Machine-learning estimates, not calculations

Within ML-estimated r2SCAN+rVV10, hexagonal Dy (0001)/tetragonal MnIr (101) is found to have a work of separation of 3.62 J/m2. Within ML-estimated r2SCAN+rVV10, perovskite CaSnO3 (010)/tetragonal LaCuOS (001) is found to have a work of separation of 1.75 J/m2. hexagonal NbAu2 (10-11)/tetragonal SnO2 (101) was studied in ML-estimated r2SCAN+rVV10 (remark: this method failed a lab check: work of separation), where its work of separation equals 2.56 J/m2. tetragonal NbP (001)/rock-salt HoS (100) was studied in ML-estimated r2SCAN+rVV10, where its work of separation equals 2.23 J/m2. cubic YZn (111)/cubic InAs (100) was studied in ML-estimated r2SCAN+rVV10 (remark: this method failed a lab check: work of separation), where its work of separation equals 2.74 J/m2. La(001) on LiTaO3(11−20) (lithium niobate structure) was studied in ML-estimated r2SCAN+rVV10 (remark: this method failed a lab check: a work of adhesion's change between two substrates), where its work of separation equals 1.72 J/m2. fcc Ac (110)/cubic BaSnO3 (110) was studied in ML-estimated r2SCAN+rVV10 (remark: this method failed a lab check: work of separation), where its work of separation equals 3.16 J/m2. Within ML-estimated r2SCAN+rVV10, TiSi2 (001) [Cmcm]/rock-salt NaH (100) (remark: this method failed a lab check: work of separation) is found to have a work of separation of 0.78 J/m2.